Values estimated by a neural network for real and hypothetical materials:

N14H19BF2O3 in P-1 was studied in ML-r²SCAN+rVV10, where its ΔE$_{f}$ equals -0.50 eV/atom.